# Surrogate-model predictions for materials that may not exist (not simulated directly)

With ML-r2SCAN, we obtain for cubic Ba<sub>12</sub>Co<sub>6</sub>Si in Im-3, cubic a log moment slope with log volume of 0.9.